These calculated values have been blurred a little, so none is exact

## 4H-carborundum, pair made of a substitutional Al impurity at the Si site and a Si-on-C antisite (Al_Si–Si_C)
approximate hybrid DFT (HSE06) results
remark: Al_Si–Si_C(+4) may not be converged
transition level above valence band (+4/+1): 0.42 eV

## alpha-aluminium oxide, pair made of a substitutional Mg impurity at the Al site and a missing Al atom (Mg_Al–V_Al)
approximate hybrid DFT (HSE06) results
remark: Mg_Al–v_Al can rearrange into a lower defect
transition level above valence band (-1/-2): 1.88 eV

## monoclinic hafnium dioxide, pair made of a substitutional Si impurity at the Hf site and an O self-interstitial (Si_Hf–O_i)
approximate hybrid DFT (HSE06) results
transition level above valence band (0/-2): 2.65 eV

## ordered Hf0.5Zr0.5O2 (Pc), pair made of a substitutional La impurity at the Hf site and a substitutional Ta impurity at the Hf site (La_Hf–Ta_Hf), ordered mixed crystal
approximate hybrid DFT (HSE06) results
transition level above valence band (-1/-2): 5.57 eV